Estimated by a model fitted to DFT

| Compound | Functional | Remark | Result |
|---|---|---|---|
| orthorhombic TiGe$_{2}$(010) on top of orthorhombic MgB$_{4}$(100) | estimated r2SCAN+rVV10 | this method failed a lab check: work of separation | ideal work of separation (W$_{sep}$) 1.4 J/m2 |
| tetragonal Mo$_{5}$Ge$_{3}$(110) on top of tetragonal CdSnAs$_{2}$(110) | estimated r2SCAN+rVV10 | this method failed a lab check: work of separation | ideal work of separation (W$_{sep}$) 2.4 J/m2 |
| Pm-3m YAg(110) on C2/c NdNbO4(010) | estimated r2SCAN+rVV10 | this method failed a lab check: work of separation | ideal work of separation (W$_{sep}$) 1.7 J/m2 |
| Pm-3m NdZn(111) on P-3m1 CaCd2Sb2(0001) | estimated r2SCAN+rVV10 | this method failed a lab check: work of separation | ideal work of separation (W$_{sep}$) 1.8 J/m2 |
| pyrite-type CuS$_{2}$(110) on top of monoclinic Pt$_{3}$Si(10-1) | estimated r2SCAN+rVV10 | - | ideal work of separation (W$_{sep}$) 1.7 J/m2 |
| tetragonal Cu$_{2}$HgSiTe$_{4}$(110) on top of cubic BaSnO$_{3}$(110) | estimated r2SCAN+rVV10 | - | ideal work of separation (W$_{sep}$) 0.8 J/m2 |
| Fm-3m PtIn2(110) on I4/mcm Cr5B3(112) | estimated r2SCAN+rVV10 | - | ideal work of separation (W$_{sep}$) 3 J/m2 |
| cubic PdCu$_{3}$(100) on top of orthorhombic NbB(010) | estimated r2SCAN+rVV10 | - | ideal work of separation (W$_{sep}$) 4.1 J/m2 |
| orthorhombic ZrSi(010) on top of cubic HoTl(111) | estimated r2SCAN+rVV10 | - | ideal work of separation (W$_{sep}$) 2.1 J/m2 |
| CsCl-type ThTe(111) on top of pyrite-type PdSb$_{2}$(111) | estimated r2SCAN+rVV10 | - | ideal work of separation (W$_{sep}$) 3.1 J/m2 |
| cubic TmMg(100) on top of orthorhombic SrH$_{2}$(100) | estimated r2SCAN+rVV10 | this method failed a lab check: work of separation | ideal work of separation (W$_{sep}$) 1.5 J/m2 |
| P63/mmc ScTe(10-10) on R-3m Cs2O(0001) | estimated r2SCAN+rVV10 | this method failed a lab check: work of separation | ideal work of separation (W$_{sep}$) 0.3 J/m2 |
| P-6m2 LiPd(10-11) on I41md NbP(103) | estimated r2SCAN+rVV10 | - | ideal work of separation (W$_{sep}$) 2.4 J/m2 |
| Pmmn Cu3Sn(001) on P63/mmc Cd(10-10) | estimated r2SCAN+rVV10 | - | ideal work of separation (W$_{sep}$) 1.5 J/m2 |
| tetragonal TaMoN(001) on top of hexagonal NbN(10-11) | estimated r2SCAN+rVV10 | - | ideal work of separation (W$_{sep}$) 2.6 J/m2 |
| Al$_{3}$Sc(111)/V-terminated 211 MAX-type V$_{2}$AlC(0001) interface | estimated r2SCAN+rVV10 | this method has passed no lab check, and failed one on pairs that react | separation work 3.9 J/m2 |